# Approximate values from a learned model for possibly hypothetical materials (not calculations)

ML-r²SCAN and HSE06 predicts that SrMg2O3 (Cmmm) has a birefringence magnitude of 0.025.